# Approximate values from a learned model for known or invented materials (not first-principles results)

ML-r2SCAN meta-GGA predicts that PtSn<sub>5</sub>B<sub>4</sub> in P1, triclinic has a plasma frequency of 3.41 eV.